Surrogate-model predictions

CoPt(001) [P4/mmm]/RuB2(110) [Pmmn] interface
functional: surrogate r2SCAN+rVV10
interfacial work of separation: 4.48 J m-2